{"formula": "bismuth selenide Bi₆Se", "sg": "R3̄m", "xc": "ML-r²SCAN", "Poisson ratio": 0.280}
{"formula": "Nd2Ce2O7", "sg": "P21/m", "case": "at 300 K", "xc": "ML-r²SCAN", "frequency below which heat is carried (90%) [cm-1]": 164}